Predictions of a model fitted to DFT for possibly hypothetical materials (not first-principles results):

crystal	symmetry	method	result
SrGaF₆	R3̄m, rhombohedral	ML-r2SCAN	plasma energy 1.11 eV
NiInSn	F-43m	ML-r2SCAN	plasma energy 7.01 eV
Al₄GeP₃	P4̄m2, tetragonal	ML-r2SCAN, from the Fermi surface	average plasma frequency 3.08 eV
Pt2PdIn	P4/mmm	ML-r2SCAN	r2SCAN plasma frequency 5.09 eV
Zr₃Ge₂C₂	P3̄, trigonal	ML-r2SCAN	plasma energy 3.82 eV
Sc4Hf3ZrN8	R-3m	ML-r2SCAN	plasma energy 6.28 eV
MgAl₁₂	R3̄, rhombohedral	ML-r2SCAN	plasma energy 8.44 eV
Bi₃Te₁₂Pt₂Pb	P31m, trigonal	ML-r2SCAN+rVV10	plasma energy 2.38 eV
ordered V₃I₀.₇₅Cl₀.₂₅	P4/mmm, tetragonal	ML-r2SCAN+rVV10	plasma energy 2.58 eV
Ca₂MnPt₄Au₃	P4̄m2, tetragonal	ML-r2SCAN	plasma energy 3.19 eV
Ti₅Sn	P3̄m1, trigonal	ML-r2SCAN	plasma energy 2.02 eV
La₅Ti	Cm, monoclinic	ML-r2SCAN	plasma energy 2.15 eV